Estimated by a model fitted to DFT

{"compound": "wurtzite gallium nitride", "system": "Sr–Mg complex (Sr_Ga–Mg_Ga)", "method": "ML-predicted HSE06", "binding energy (neutral defects, isolated defects minus complex) [eV]": 0.84}
{"compound": "zinc-blende gallium arsenide", "system": "Na–In complex (Na_Ga–In_Ga)", "method": "ML-predicted HSE06", "binding energy (In_Ga⁰ + Na_Ga²⁻ → (In_Ga–Na_Ga)²⁻, isolated defects minus complex) [eV]": -0.05}
{"compound": "rock-salt magnesium oxide", "system": "Ga–Ag complex (Ga_Mg–Ag_Mg)", "method": "ML-HSE06", "binding energy (Ag_Mg¹⁺ + Ga_Mg¹⁺ → (Ag_Mg–Ga_Mg)²⁺, isolated defects minus complex) [eV]": -0.27}
{"compound": "InGaZnO₄ (IGZO)", "space_group": "#10", "system": "Lu–Li complex (Lu_In–Li_Zn), an ordered alloy", "method": "estimated HSE06", "binding energy (Li_Zn¹⁺ + Lu_In⁰ → (Li_Zn–Lu_In)¹⁺, isolated defects minus complex) [eV]": 0.11}
{"compound": "baddeleyite-type hafnium oxide", "system": "F–As complex (Fᵢ–As_Hf)", "method": "estimated HSE06", "binding energy (As_Hf¹⁺ + Fᵢ¹⁻ → (As_Hf–Fᵢ)⁰, isolated defects minus complex) [eV]": 0.62}
{"compound": "4H-SiC", "space_group": "P63mc", "system": "P on C's site next to Te on Si's site", "method": "ML-predicted HSE06", "binding energy (neutral defects, isolated defects minus complex) [eV]": 0.5}
{"compound": "beta-silicon nitride", "system": "Sr–Na complex (Sr_Si–Na_Si)", "method": "estimated HSE06", "binding energy (Na_Si⁰ + Sr_Si¹⁺ → (Na_Si–Sr_Si)¹⁺, isolated defects minus complex) [eV]": 2.54}
{"compound": "HfZrO4", "space_group": "Pc", "system": "Ti on Hf's site next to interstitial N, an ordered alloy", "method": "ML-estimated HSE06", "binding energy (Ti_Hf⁰ + Nᵢ³⁺ → (Ti_Hf–Nᵢ)³⁺, isolated defects minus complex) [eV]": 1.1}
{"compound": "zinc-blende SiGe", "space_group": "#216", "system": "W–Re complex (W_Si–Re_Si), an ordered alloy", "method": "ML-HSE06", "binding energy (neutral defects, isolated defects minus complex) [eV]": 0.48}
{"compound": "alpha-Al2O3", "space_group": "R-3c", "system": "Fe on Al's site next to interstitial H", "method": "ML-estimated HSE06", "binding energy (Fe_Al¹⁻ + Hᵢ¹⁻ → (Fe_Al–Hᵢ)²⁻, isolated defects minus complex) [eV]": 0.37}
{"compound": "diamond cubic Si", "space_group": "Fd-3m", "system": "interstitial F next to interstitial Ni", "method": "surrogate HSE06", "binding energy (Fᵢ¹⁺ + Niᵢ⁰ → (Fᵢ–Niᵢ)¹⁺, isolated defects minus complex) [eV]": 0.21}
{"compound": "m-zirconia", "system": "P–Al complex (P_O–Al_Zr)", "method": "estimated HSE06", "binding energy (EF at the CBM, isolated defects minus complex) [eV]": 0.56}